Task: estimate the ML-RPBE result for the (131) surface of Ta4PtSi [Pccm].
Answer: OH adsorption energy (RPBE) -1.71 eV